At the ML-RPBE level, the (10-10) surface of Ti6NbV7S26 (space group P-3) shows an energy of hydrogen adsorption with the revised Perdew–Burke–Ernzerhof (RPBE) functional of -0.36 eV. According to an ML model of the study of adsorption in HSE06+D4 (starting from r2SCAN's structures), a (1 0 0)-oriented surface of orthorhombic O4SrTb2 (space group Pnma, No. 62) has a F adsorption energy (HSE06+D4) of 0.03 eV. At the ML model of the study of adsorption in HSE06+D4 (starting from r2SCAN's structures) level, the (110) surface of Au6AlGe2 (space group P21/m) shows a HSE06-D4 adsorption energy of NH3 of -1.01 eV. At the ML-RPBE level, a (1 1 4)-oriented surface of tetragonal Ge2IrPdSr (space group P4/mmm, No. 123) shows an energy of hydrogen adsorption with the revised Perdew–Burke–Ernzerhof (RPBE) functional of -0.37 eV. At the ML model of the study of adsorption in HSE06+D4 (starting from r2SCAN's structures) level, a (1 1 1)-oriented surface of cubic Au3Hf (space group Pm-3m, No. 221) shows a F adsorption energy (HSE06+D4) of -1.91 eV. According to ML-RPBE, a (10-11)-oriented surface of rhombohedral NiRhSi4 (space group R-3m, No. 166) has an energy of nitrogen adsorption with the revised Perdew–Burke–Ernzerhof (RPBE) functional of 0.68 eV. According to an ML model of the study of adsorption in HSE06 (starting from r2SCAN+rVV10's structures), the (010) surface of Ca2Hg2As6P (space group Pc) has a HSE06 ΔE_ads(C) of 4.04 eV. At the ML model of the study of adsorption in HSE06 (starting from r2SCAN's structures) level, the (210) surface of CoMnFeS4 (space group P4122) shows an adsorption energy E_ads of CO calculated with the HSE06 hybrid functional of -0.98 eV. At the ML-r2SCAN meta-GGA level, a (11-20)-oriented surface of rhombohedral F8Mo6Np (space group R-3, No. 148) shows a ΔE_F* (r2SCAN) of -1.20 eV. According to an ML model of the study of adsorption in HSE06 (starting from r2SCAN+rVV10's structures), a (0 1 0)-oriented surface of monoclinic HgSe3Zn2 (space group Cc, No. 9) has a HSE06 ΔE_ads(O) of 2.49 eV. According to ML-RPBE, a (0 0 1)-oriented surface of tetragonal BiSc3Te6 (space group P4/mmm, No. 123) has an energy of hydrogen adsorption with the revised Perdew–Burke–Ernzerhof (RPBE) functional of 0.74 eV. At the ML model of the study of adsorption in HSE06+D4 (starting from r2SCAN's structures) level, the (11-26) surface of Ba3GeO5 (space group R3m) shows a HSE06-D4 adsorption energy of HCOO of -1.93 eV. At the ML-RPBE level, a (11-20)-oriented surface of hexagonal Ca4Cu3S5 (space group P6_3/mmc, No. 194) shows an energy of nitrogen adsorption with the revised Perdew–Burke–Ernzerhof (RPBE) functional of 1.25 eV. At the ML-RPBE level, a (1 0 0)-oriented surface of orthorhombic ordered Mg0.5Zn0.5Ga (space group Pnma, No. 62) shows an energy of nitrogen adsorption with the revised Perdew–Burke–Ernzerhof (RPBE) functional of 0.29 eV. According to an ML model of the study of adsorption in HSE06 (starting from r2SCAN's structures), a (1 1 2)-oriented surface of tetragonal CCo2LaN2 (space group I4/mmm, No. 139) has a HSE06 ΔE_ads(H) of -0.76 eV. According to an ML model of the study of adsorption in HSE06+D4 (starting from r2SCAN's structures), a (0 1 1)-oriented surface of monoclinic HfOTi (space group P2_1/c, No. 14) has a HSE06-D4 adsorption energy of CO of -3.36 eV.